# Values estimated by a neural network for known or invented materials (not simulated directly)

the Ag(111)–HfC(001) (rock salt type) interface was studied in ML-r2SCAN+rVV10 (remark: this method failed a lab check), where its work of separation equals 1.7 J/m².